Neural-network predictions for materials that may not exist:

Calculations on In3Zn2Sr3 (space group Cmcm) with ML-r2SCAN yield a plasma frequency of 3.00 eV. With ML-r2SCAN, we obtain for BaIrIn3 (space group P21/m) a plasma frequency of 3.43 eV. With an ML model of the bands' velocities (r2SCAN, with PBEsol's spin-orbit correction), we obtain for Ge2Sb2Te3 (space group R-3m) a plasma energy ħω_p (r2SCAN) of 4.64 eV. With ML-r2SCAN, we obtain for DyPt2Sn (space group P63/mmc) a plasma frequency of 4.89 eV. Calculations on In4BSeS2 (space group I-4m2) with ML-r2SCAN yield a plasma frequency of 3.54 eV. With ML-r2SCAN, we obtain for GaFe2B (space group P-6m2) a plasma frequency of 3.24 eV. Calculations on Zr4AsTe5 (space group C2/m) with ML-r2SCAN yield a plasma frequency of 2.49 eV. With ML-r2SCAN, we obtain for La3RuPb (space group Cmcm) a plasma frequency of 2.57 eV.